amorphous Zr38Ni31Si31 oxide
functional: ML-r2SCAN+rVV10
remark: a learned potential made the glass
Young's modulus: 102 GPa

amorphous B68Ba17Nb15 oxide
functional: ML-r2SCAN+rVV10
remark: a learned potential made the glass
Young's modulus: 44.3 GPa

amorphous Ti44Si29W23Ga4 oxide
functional: ML-r2SCAN+rVV10
remark: a learned potential made the glass
Young's modulus: 62 GPa

non-crystalline Zr$_{3}$Cu
functional: ML-r2SCAN
remark: a learned potential made the glass; the modulus is about 15% above a fully relaxed glass's
Young's modulus: 67 GPa

glassy GeAsSe (atomic ratio Ge:As:Se = 24:55:21)
functional: ML-r2SCAN+rVV10
remark: a learned potential made the glass
Young's modulus: 32.0 GPa

glassy Mg$_{21.5}$Zr$_{12.3}$Sr$_{10.1}$O$_{56.1}$
functional: ML-r2SCAN+rVV10
remark: a learned potential made the glass
Young's modulus: 101 GPa

amorphous As18Ge20S62
functional: ML-r2SCAN+rVV10
remark: a learned potential made the glass
Young's modulus: 15.0 GPa

glassy AsSbTe (atomic ratio As:Sb:Te = 27:32:41)
functional: ML-r2SCAN+rVV10
remark: a learned potential made the glass
Young's modulus: 23.3 GPa